Approximate values from a learned model for known or invented materials:

ML-r2SCAN run on rhombohedral Ba2ZrS in R3m finished: reflectance (633 nm) = 45.8 %
ML-r2SCAN run on hexagonal In6AlSn2 in P-62m finished: reflectance (633 nm) = 85.7 %
ML-r2SCAN run on hexagonal Sc8Ti5C2N12 in P63/mmc finished: reflectance (633 nm) = 32.4 %
ML-r2SCAN run on orthorhombic Mn11Si4Ge4 in Pnma finished: reflectance (633 nm) = 53.1 %
ML-r2SCAN run on cubic CaLa3Al6Ga2 in P-43m finished: reflectance (633 nm) = 64.1 %
ML-r2SCAN run on LaIrCuIn5 in Imm2 finished: reflectance (633 nm) = 60.4 %
ML-r2SCAN run on BaInGe2S6 in C2/c finished: reflectance (633 nm) = 17.8 %
ML-r2SCAN run on monoclinic Y2HfNi6 in C2/m finished: reflectance (633 nm) = 60.1 %